Wherever a method is named below, the value is a machine-learned estimate of what it would give, not a calculation or measurement. Some random noise has been added.

With the ML-estimated r2SCAN functional, the bulk-to-interface segregation energy for the amorphous Al0.6Ti0.4O1.7/Si(001) heterointerface hosting the Li_i defect (remark: an idealized interface; a learned potential made the glass) works out to -2.3 eV.
In the case of substitutional As on the Ge site located at the Ge(110)/Mo (bcc) boundary (remark: an idealized interface), the best-site segregation energy (interface minus semiconductor interior) from ML-estimated r2SCAN is -1.44 eV.
For the vanadium interstitial located at the Si(110)/Au (fcc) boundary (remark: an idealized interface), ML-estimated r2SCAN gives the minimum segregation energy (interface minus semiconductor interior, at the most favourable site) as -1.5 eV.
System: Mg at a site normally held by Ge at the interface that Ge(001) forms with amorphous Sc0.9Si0.1O1.55 (remark: an idealized interface; a learned potential made the glass); functional: ML-estimated r2SCAN; interface segregation energy (referenced to the dopant inside the semiconductor, negative if the best interface site attracts it): -2.52 eV.
Evaluating the segregation energy (best interface site versus semiconductor bulk, negative values favour pile-up) for one Zr atom in an interstitial position at an interface site in the CuAl/Si(001) stack (remark: an idealized interface) with ML-estimated r2SCAN gives -2.46 eV.
The ML-estimated r2SCAN solute segregation energy (energy with the dopant at its preferred interface site less that with it in the semiconductor) for a substitutional C atom at the interface that Si(001) forms with amorphous In0.8Nb0.2O1.7 (remark: an idealized interface; a learned potential made the glass) is about -1.1 eV.
For the vanadium interstitial at the interface between WSi2 (MoSi2 type) and Si(001) (remark: an idealized interface), the bulk-to-interface transfer energy (dopant energy at the best interface site minus that in the semiconductor) at the ML-estimated r2SCAN level of theory is about -2.4 eV.
System: an interstitial Hf atom at the interface of Si(111) with an overlayer of Sn (remark: an idealized interface); functional: ML-estimated r2SCAN; segregation energy (dopant energy at the best interface site minus that inside the semiconductor): about -1.8 eV.
For reference, the ML-estimated r2SCAN minimum segregation energy (interface minus semiconductor interior, at the most favourable site) for F at an interstitial site at the junction of amorphous Al2Ti2O7 and Si(001) (remark: an idealized interface; a learned potential made the glass) is -1.86 eV.
Based on ML-estimated r2SCAN, the segregation energy for one F atom in an interstitial position at the interface between NbSi2 and SiGe(001) (remark: an idealized interface) is estimated at about -1.0 eV.
When a single W interstitial at the interface between Er and Si(001) (remark: an idealized interface) is treated with ML-estimated r2SCAN, the dopant segregation energy (positive if the dopant prefers the semiconductor interior to every interface site) is -2.2 eV.
The ML-estimated r2SCAN functional places the interfacial dopant segregation energy for Se on a host lattice site sitting between the Yb3Ge5 film and the Si(111) surface (remark: an idealized interface) at about -1.8 eV.
Note on Ru at an interstitial site placed at the Cr3Si-on-SiGe(001) interface (remark: an idealized interface): dopant segregation energy (positive if the dopant prefers the semiconductor interior to every interface site) with ML-estimated r2SCAN is -2.6 eV.
Result for an interstitial Ag atom at the plane of contact between Hf3Ge2 and Si(001) (remark: an idealized interface), ML-estimated r2SCAN level, minimum segregation energy (interface minus semiconductor interior, at the most favourable site): -1.2 eV.
The ML-estimated r2SCAN functional places the interface segregation energy (referenced to the dopant inside the semiconductor, negative if the best interface site attracts it) for an interstitial Pt atom at the interface between ScGe and Si(110) (remark: an idealized interface) at -1.8 eV.
